Machine-learning estimates, not calculations

TaN (10$\bar{1}$0) (P$\bar{6}$2m)/RbHoS$_{2}$ (0001) by ML-r2SCAN+rVV10 (remark: this method failed a lab check: work of separation) => work of separation 0.43 J/m²
Ho (10$\bar{1}$0)/FePt (101) by ML-r2SCAN+rVV10 => work of separation 3.76 J/m²
Pm-3m YAg(111) on Pm-3n Nb3Sn(111) by ML-r2SCAN+rVV10 => work of separation 2.71 J/m²
P63/m Si3N4(10-10) on R-3m Ba3As2O8(0001) by ML-r2SCAN+rVV10 => work of separation 1.77 J/m²
Si$_{3}$Ge (112) [diamond structure (110)]/Ho$_{2}$O$_{2}$Se (01$\bar{1}$1) by ML-r2SCAN+rVV10 => work of separation 1.29 J/m²
CoSn$_{2}$ (100)/ZrW$_{2}$ (111) by ML-r2SCAN+rVV10 => work of separation 3.73 J/m²
Pt$_{3}$Si (110)/CaMg$_{2}$Sb$_{2}$ (0001) by ML-r2SCAN+rVV10 (remark: this method failed a lab check: work of separation) => work of separation 1.84 J/m²
RbSmS$_{2}$ (0001)/CuInSe$_{2}$ (110) by ML-r2SCAN+rVV10 => work of separation 0.25 J/m²